Estimates, from a fitted model

compound | ML-estimated band-gap energy [eV]
Zn0.92Mn0.08Te is 2.29
LiSb(PS3)2 is 2.42
Sr3NdAgCl4O11 is 3.75
LiK2VS4 is 2.19
KInO2 is 3.81
Sr4Mn0.05Zn0.95Re2O12 is 2.23
Na0.2Rb0.8AsSe2 (Cc) is 1.83
Li2Cr2Se2O11 is 2.03
Ba0.97Cu0.03GeO3 (Amm2) is 3.77
Zn0.75Cd0.25InGaS4 is 3.15
Sr2ScGeSbO8 is 4.45
Sr2B6H4O13 (P21) is 6.65
MgGdCuSe3 is 1.90
LaV0.99P0.01O4 is 3.45
RuGeS is 1.04
MgBeAl2Te5 is 2.47